# A fitted model's guesses for materials that may not exist

ML-r²SCAN run on Li2In2SiSe6 (13-3) (No. 9) finished: tensile surface stress averaged over directions = 0.07 N/m
ML-r2SCAN+rVV10 shifted to the HSE06 gap run on C15H13FN2O (C2) finished: birefringence at long wavelengths = 0.28
ML-r²SCAN run on CaMgHg2Se4 (No. 1), T = 300 K finished: lattice thermal conductivity = 0.45 W/(m K)
ML-r2SCAN+rVV10 with HSE06 band edges run on R-3m B (10-11) with a Fd-3m Si (100) overlayer finished: conduction offset (film less substrate) = -0.96 eV
ML-r2SCAN+rVV10 run on Cs2Th2S5 (No. 64) finished: gap slope with pressure = -37 meV/GPa
ML-r²SCAN run on Ca2Ni3Ge5 (No. 15) finished: absorption of a small sphere in water (400 to 700 nm) = 17.1 μm²/μm³
ML-r²SCAN run on AgNdCo2 (No. 160) (remark: 4f moments left out) finished: lead of parallel spins over the best other order = -4 meV per magnetic atom
ML-PBEsol run on Nb4SeGa9 (Cmmm) finished: Young's modulus = 200 GPa